Throughout this document, values are a machine-learned model's estimates of what the named functional would produce, not calculations or measurements. Some random noise has been added.

At the ML-r2SCAN+rVV10 level, the interfacial work of separation for Os(0001) deposited over an amount of N equivalent to 0.38 ML on fluorite-type CaF$_{2}$(111) (remark: this method failed a lab check: a work of adhesion's change between two substrates) is 0.4 J m⁻².
When Al at a site normally held by Ge at the interface of Ge(111) with an overlayer of Nb$_{5}$Si$_{3}$ (relaxed from COD 1528784) (remark: an idealized interface) is treated with ML-r2SCAN meta-GGA, the dopant segregation energy (best interface site relative to the semiconductor interior, negative if the interface is preferred) is -0.96 eV.
Within the ML-HSE06 hybrid DFT approximation, the E<sub>b</sub> (energy cost of separating the pair) for neutral defects for Mn on Si's site next to interstitial H in zinc-blende SiGe (F-43m, an ordered alloy) takes the value 2.17 eV.
Note that the ML-HSE06 hybrid DFT binding energy (positive if they attract) (between neutral defects) for the (F_Ge + Li_i) complex in germanium is 1.5 eV.
Going by ML-r2SCAN meta-GGA, the work of separation after relaxation for Pt(001)/rutile-type IrO$_{2}$(100) with 13.0 Cl atoms per square nanometre between film and substrate (remark: not checked against measurements) should be about 1.3 J m⁻².
Based on ML-r2SCAN+rVV10, the work of separation for the interface between Pt(001) and TiO$_{2}$(100) (rutile type) containing F impurities at 8.6e14 cm⁻² (remark: this method failed a lab check: a work of adhesion's change between two substrates) is estimated at 1.4 J m⁻².
Q: What is the ML-HSE06 hybrid DFT Eb (neutral pair from neutral constituents, positive if bound) for the Coᵢ-V_S associate in 2H-MoS₂ (P6₃/mmc)? A: about 0.85 eV.
What does ML-r2SCAN+rVV10 give for the relaxed work of adhesion of Ir(001) on anti-CdI2-type Nb$_{2}$C(01$\bar{1}$1) with B at a dose of 2.8e14 cm^-2 trapped beneath the film (remark: this method has passed no lab check, and failed one on pairs that react)? about 5.2 J m⁻².
Using ML-HSE06 hybrid DFT, we find that the E_b (neutral defects, positive = bound) for interstitial Fe next to interstitial Ni in zinc-blende InP (F-43m) is 1.2 eV.
Applied to the Sᵢ-Ru_{Ge} complex in germanium, ML-HSE06 hybrid DFT gives the E_bind (> 0 is attractive) for neutral defects as 1.1 eV.
What does ML-HSE06 hybrid DFT give for the incremental binding energy (separate cluster and interstitial minus the combined complex, all neutral) of the defect in diamond cubic silicon made by adding interstitial Pd to a monovacancy with one Ge substituted in its first shell? 4.1 eV.
Turning to Ti-terminated aluminium diboride-type TiB$_{2}$(0001) coated with NiAl(110), with 0.19 ML of Mg at the boundary (remark: this method has passed no lab check, and failed one on pairs that react), the ML-r2SCAN+rVV10 work of separation amounts to 2.1 J m⁻².
Result for a defect pair of a La dopant on a Hf site and a Zr dopant on a Hf site in o-hafnia (Pca2_1), ML-HSE06 hybrid DFT level, pair binding energy (energy cost of separating the pair) for neutral pair from neutral constituents: 0.7 eV.
If you need the dopant segregation energy for the N interstitial at the interface between amorphous Ho$_{2}$Si$_{2}$O$_{7}$ and Si(100) (remark: an idealized interface; a learned potential made the glass), ML-r2SCAN meta-GGA gives 0.2 eV.
Within ML-r2SCAN meta-GGA, the separation energy per unit area (after relaxation, impurity kept on the side that minimizes the energy) for Ir(111) on ZrO$_{2}$($\bar{1}$11) (baddeleyite type) with N at 0.14 monolayer coverage trapped beneath the film (remark: not checked against measurements) comes to 0.65 J m⁻².
In ML-r2SCAN meta-GGA, the bulk-to-interface transfer energy (dopant energy at the best interface site minus that in the semiconductor) associated with substitutional P at the interface that Ge(100) forms with Ca$_{5}$Ge$_{3}$ (relaxed from COD 1525750) (remark: an idealized interface) is -1.71 eV.
Evaluating the E_bind (neutral pair from neutral constituents, positive if bound) for Al on Mo's site next to Pt on Mo's site in 2H-MoS2 (P63/mmc) with ML-HSE06 hybrid DFT gives about 0.55 eV.
The ML-HSE06 hybrid DFT result for the binding energy (positive if they attract) (between neutral defects) of the Cu_i–Nb_i pair in diamond-cubic germanium (Fd-3m) is 1.3 eV.
